## MnPd6Tl (space group I4mm, No. 107), Pd–Tl exchange defect, charge: 0
ML-DFT-r2SCAN results
total energy change on exchanging the positions of two nearby atoms: 0.44 eV

## Dy16Mg3HgTe6S2 (space group P1)
ML-DFT-r2SCAN results
enthalpy of formation: -1.05 eV per atom

## 2L-VAgP2Se6
ML-r2SCAN+rVV10 results
remark: this method failed a lab check
ideal work of separation: 0.263 J m-2

## LiSn4Rh12C8 (space group P-4m2)
ML-DFT-r2SCAN results
enthalpy of formation: -0.08 eV per atom

## Ba4Sr3Sn (space group P4/mmm, No. 123)
ML-DFT-r2SCAN results
estimated energy band gap: 0.00 eV

## Mn2Al3 (space group Immm)
ML-r2SCAN+rVV10 results
estimated energy band gap: 0.00 eV

## SrAg2SiTe4 (space group P422, No. 89)
ML-DFT-HSE06 results
estimated energy band gap: 0.60 eV

## K2NaRhH6 (space group P-3m1, No. 164)
ML-DFT-r2SCAN results
G: 11.2 GPa

## Hg0.6875Zn0.3125S/ZnSe grown on In0.5Al0.5P(110)
ML-HSE06 + SOC results
remark: this method failed a lab check
ΔEc (ZnSe relative to Hg0.6875Zn0.3125S): 1.22 eV

## SnBi2 (space group Pm), (001) surface
ML-r2SCAN+rVV10 results
surface energy per unit area: 0.40 J m-2

## Rb2Pb2Te3 (space group I213, No. 199)
ML-DFT-HSE06 results
estimated energy band gap: 1.52 eV

## InAs3Se6 (space group P21/m)
ML-r2SCAN+rVV10 results
remark: without LO-TO splitting
highest-frequency Γ mode without LO–TO splitting: 255 cm⁻¹

## CaCe2Te4 (space group P2/m, No. 10)
ML-r2SCAN+rVV10 results
CBM effective mass: 4.6 m0

## MnAuCl5 (space group C2/c, No. 15)
ML-r2SCAN+U results
enthalpy of formation: -0.91 eV per atom

## RuAl(110) on a Ta2O5(110) (B-type pentoxide type) substrate
ML-r2SCAN+rVV10 with HSE06 band edges results
barrier height ΦBn: 1.63 eV

## Rb2MgZn3Te4Se (space group P-42m, No. 111)
ML-r2SCAN+rVV10, without spin-orbit coupling results
CBM effective mass: 0.235 m0

## (210) OsCoAs surface (space group Pnma, No. 62)
ML-DFT-r2SCAN results
work function Φ: 4.70 eV

## a-Si0.59Mg0.29Ta0.12O1.59N0.12
ML-DFT-r2SCAN results
remark: a learned potential made the glass
energy of formation (E_form): -2.77 eV per atom

## LaFeF6 (space group Fm-3m, No. 225)
ML-DFT-r2SCAN results
G: 27.6 GPa

## Ca2NbTe3Pd5 (space group P3, No. 143)
ML-DFT-HSE06 results
estimated energy band gap: 0.00 eV

## Y4SbP2 (space group Cmcm)
ML-DFT-r2SCAN results
electron-phonon resistivity at 300 K: 85 μΩ-cm

## (001) Nb2Ru3In surface (space group P4/mmm, No. 123)
ML-DFT-r2SCAN results
E_ads of CO (r2SCAN): -1.40 eV

## In0.0625Al0.6875Ga0.25Sb/ZnTe on In0.125Al0.875Sb(001)
ML-HSE06 + SOC results
remark: this method failed a lab check
ΔEv (In0.0625Al0.6875Ga0.25Sb relative to ZnTe): 0.40 eV

## P42/mnm RuO2(101) on P213 RuGe(100)
ML-r2SCAN+rVV10 with HSE06 band edges results
remark: this method failed a lab check
barrier height ΦBn: 0.40 eV